a-(ZnO)₀.₆₆₃(SiO₂)₀.₂₆₇(P₂O₅)₀.₀₇ / ML-r2SCAN+rVV10 (remark: a learned potential made the glass) / elastic modulus: 76 GPa
cubic YbHg(110) contact to γ-Sr₂GeSe₄(010), fit 2 / ML-r2SCAN+rVV10 with HSE06 band edges (remark: this method failed a lab check) / Ec − EF at the interface: 0.3 eV
Mg2CdTeSe2 (P63mc) / ML-HSE06 / predicted E_gap: 2.3 eV
a-ScO₀.₇₅N₀.₅ / ML-HSE06 (remark: a learned potential made the glass) / predicted band gap including tail states: 3.4 eV
a-Al₀.₇Mg₀.₃ON₀.₂₃ / ML-r2SCAN (remark: a learned potential made the glass) / dielectric constant κ (static): 9
CuMnSnTe₃ (P2₁/m, No. 11) / ML-r2SCAN+rVV10 / bulk modulus B: 33 GPa
USi₂ (P6₂22, No. 180), neutral vacancy on the U sublattice, U-rich conditions / ML-r2SCAN / ΔEf: 3.4 eV
NaSbO3 (R-3c) / ML-r2SCAN+rVV10 / mean κ_lat at 300 K with no phonon–isotope scattering (r2SCAN phonon BTE): 9 W m⁻¹ K⁻¹
Al2SbP (I-42d), interstitial P, in the growth that favours it most / ML-r2SCAN+rVV10 with HSE06 band edges (remark: further charges may be stable) / ΔHf (EF = E_VBM + Eg/2): 3.4 eV
K₆Rb₂InPb₇ (P2₁, No. 4) / ML-r2SCAN / electronic dielectric constant: 11
YMn₁₂Zn₂GaN₄ (Fm3̄m, No. 225) / ML-r2SCAN / predicted E_gap: 0.0 eV
Hf₂Ga/AlGaN₂(0001̄) interface / ML-r2SCAN with HSE06 band edges (remark: this method failed a lab check) / Ec − EF at the interface: 1.6 eV
TiSi(001) (FeB type)–RuAl(110) interface / ML-r2SCAN+rVV10 (remark: this method failed a lab check) / ideal work of separation: 3.8 J m-2
amorphous Si61H21O18 at 1.950 g/cm³ / ML-r2SCAN+rVV10 (remark: a learned potential made the glass) / formation energy per atom: -0.5 eV atom⁻¹
CaOs2Si2 (I4/mmm), Ca and Os on each other's sites, charge: 0 / ML-r2SCAN / E_f (close antisite pair): 4.9 eV
Ga₂S₅ (P4/nnc, No. 126), temperature: 300 / ML-r2SCAN+rVV10 / mean κ_lat at 300 K with no phonon–isotope scattering (r2SCAN phonon BTE): 6 W m⁻¹ K⁻¹
Fm-3m Ir(110) on R-3m SrCN2(01-12) / ML-r2SCAN+rVV10 with HSE06 band edges (remark: this method failed a lab check) / Ec − EF at the interface: 2.0 eV
RbBa2Nb3O10 (P4/mmm), Ba and Nb on each other's sites, charge: 0 / ML-r2SCAN / E_f (close antisite pair): 4.5 eV
a-La₀.₉Y₀.₁O₁.₀₉N₀.₂₇/InSb gate stack / ML-r2SCAN with hybrid band edges (remark: a learned potential made the glass; this method failed a lab check) / CBO (insulator relative to the semiconductor): 2.3 eV
ZnAl₂O₄(001) (spinel type)–Pt₃Sn(111) interface / ML-r2SCAN+rVV10 with HSE06 band edges / Ec − EF at the interface: 3.0 eV
BaMoO₄ (P2/c, No. 13), neutral vacancy on the Ba sublattice, Ba-rich conditions / ML-r2SCAN / ΔEf: 10.9 eV
SrCaGa₄O₈ (P1̄, No. 2) / ML-r2SCAN / enthalpy of formation: -2.5 eV atom⁻¹
MgFe₄P₁₂O₃₆ (P1, No. 1), neutral vacancy on the O sublattice, O-rich conditions / ML-r2SCAN+U / ΔEf: 2.7 eV
rhombohedral TiNb₃O₆(112̄0) with a SiO₂(110) [I4̄2d] overlayer / ML-r2SCAN+rVV10 (remark: this method failed a lab check) / ideal work of separation: 2.0 J m-2